Properties predicted by machine learning for real and hypothetical materials (not calculations):

At the ML-r2SCAN+U level, NiMnO₂ in #58 shows a stiffness coefficient c11 of 280 GPa.
At the ML-r²SCAN level, LaMg₈Zn₄ in #139 shows a stiffness coefficient c11 of 111 GPa.
At the ML-r²SCAN level, Mn₂IrAl in #123 shows a stiffness coefficient c11 of 230 GPa.
According to ML-r²SCAN, ZrOs₂ in #227 has a stiffness coefficient c11 of 373 GPa.
According to ML-r²SCAN, Sc₂Rh₅Sn in #55 has a stiffness coefficient c11 of 282 GPa.
At the ML-r²SCAN level, NbRh₄Pd₅ in #123 shows a stiffness coefficient c11 of 344 GPa.
At the ML-r²SCAN level, Mg₂InGe in #11 shows a stiffness coefficient c11 of 83 GPa.
At the ML-r2SCAN+rVV10 level, Mg₁₄Ag₁₈SbTe₂₅ in #47 shows a stiffness coefficient c11 of 69 GPa.
At the ML-r2SCAN+rVV10 and r2SCAN level, CsGa₃Te₄ in #65 shows a stiffness coefficient c11 of 43 GPa.
At the ML-r²SCAN level, ScZrSe3 in P-6c2 shows a stiffness coefficient c11 of 95 GPa.
At the ML-r²SCAN level, CaTi₈Rh₄ in #139 shows a stiffness coefficient c11 of 216 GPa.
At the ML-r²SCAN level, La₄Zn₆Ga₄Pt₇Rh in #115 shows a stiffness coefficient c11 of 155 GPa.
At the ML-r²SCAN level, ZrCoSn in #189 shows a stiffness coefficient c11 of 235 GPa.
According to ML-r²SCAN, Na₃Sc(LaO₃)₂ in #14 has a stiffness coefficient c11 of 168 GPa.
At the ML-r²SCAN level, LuSrGe in #62 shows a stiffness coefficient c11 of 80 GPa.
According to ML-r2SCAN+rVV10 and r2SCAN, BaZnP₂Se₆ in #4 has a stiffness coefficient c11 of 50 GPa.
According to ML-r²SCAN, S₂ZrRh₃ in #65 has a stiffness coefficient c11 of 243 GPa.
According to ML-r2SCAN+rVV10, AgBi2Se3H in P21/m has a stiffness coefficient c11 of 70 GPa.
According to ML-r²SCAN, La4IrAg3 in P4/mmm has a stiffness coefficient c11 of 81 GPa.
According to ML-r²SCAN, LiY₈Mg₉Sc₂In₂ in #6 has a stiffness coefficient c11 of 80 GPa.
At the ML-r²SCAN level, Ca₃Ga₉Co₅ in #166 shows a stiffness coefficient c11 of 166 GPa.
At the ML-r²SCAN level, Ca₃Fe₁₂Ni₂As₃P₇ in #1 shows a stiffness coefficient c11 of 171 GPa.
At the ML-r²SCAN level, Sr₆Ga₂N in #14 shows a stiffness coefficient c11 of 42 GPa.
At the ML-r2SCAN+rVV10 level, GaTe₂S in #11 shows a stiffness coefficient c11 of 61 GPa.